Estimated by a model fitted to DFT

Calculations on Li on Ge's site next to Ti on Ge's site in alpha-quartz GeO2 (P3121) with ML-HSE06 (remark: shallow levels aren't counted) yield a +1/0 thermodynamic level (from VBM) of 1.34 eV.
With surrogate HSE06, we obtain for a Mg_Y substitution next to W in place of one Y atom in cubic Y2O3 (Ia-3) (remark: shallow levels aren't counted) a -1/-2 ionization level above the VBM of 5.36 eV.
Calculations on the Mn_i defect immediately neighbouring one Ge atom in place of a host Al atom in α-Al2O3 with surrogate HSE06 (remark: shallow levels aren't counted) yield a location of ε(+4/+3) above the valence band edge of 1.17 eV.
With ML-predicted HSE06, we obtain for interstitial Si with the Na_i defect as its nearest neighbour in silicon (remark: shallow levels aren't counted) a transition level above valence band (+3/+1) of 0.16 eV.
With ML-HSE06, we obtain for a single H interstitial directly beside Ga occupying one W site in 2H-WS2 (P63/mmc) (remark: shallow levels aren't counted) an energy of the 0/-1 transition above the valence band top of 0.07 eV.
With ML-HSE06, we obtain for substitutional Se on the C site and a single Si atom replacing C on neighbouring sites in diamond (remark: shallow levels aren't counted) a +1/0 charge-state transition energy above the VBM of 3.26 eV.
Calculations on P on In's site next to Y on Zn's site in InGaZnO4 (P2/m) (an ordered alloy) with surrogate HSE06 (remark: shallow levels aren't counted) yield a ε(+3/+1) referenced to the valence band edge of 2.47 eV.
With estimated HSE06, we obtain for the nearest-neighbour configuration of an extra Ni atom between lattice sites and substitutional Y on the Hf site in HfO2 (Pca21) (remark: shallow levels aren't counted) a -1/-2 level, VBM-referenced of 5.45 eV.
With surrogate HSE06, we obtain for Ba on the Ga site paired with Li at a Ga site in hexagonal GaN (remark: shallow levels aren't counted) a 0/-1 charge-state transition energy above the VBM of 1.3 eV.
With ML-estimated HSE, we obtain for the complex formed by a S atom occupying an As lattice site and an interstitial vanadium atom in CuAu-type InGaAs2 (ordered alloy) (remark: shallow levels aren't counted) a (+2/0) CTL above the VBM of 0.47 eV.
Calculations on Sn on Si's site next to vanadium (V, which isn't a vacancy) on Si's site in 4H-SiC (P63mc) with ML-estimated HSE06 (remark: shallow levels aren't counted) yield a (+1/0) donor level above the valence band of 1.11 eV.
Calculations on the Ga_O-Mg_Si pair in quartz (SiO2) (P3221) with ML-predicted HSE06 (remark: shallow levels aren't counted) yield a transition level above valence band (+3/+2) of 1.67 eV.
Calculations on Cl on N's site next to interstitial N in w-AlN with estimated HSE06 (remark: shallow levels aren't counted) yield a +2/+1 thermodynamic level (from VBM) of 0.53 eV.
With ML-predicted HSE06, we obtain for Mg on Ce's site next to Sc on Ce's site in ceria (CeO2) (Fm-3m) (remark: shallow levels aren't counted) an energy of the +1/0 transition above the valence band top of 0.89 eV.
Calculations on B on In's site next to O on P's site in zinc-blende InP (F-43m) with ML-HSE06 (remark: shallow levels aren't counted) yield a thermodynamic charge transition level (+1/0) from the valence band of 1.22 eV.
With estimated HSE06, we obtain for Ni substituting for Zr next to the H_i defect in monoclinic ZrO2 (remark: shallow levels aren't counted) a location of ε(+1/0) above the valence band edge of 1.29 eV.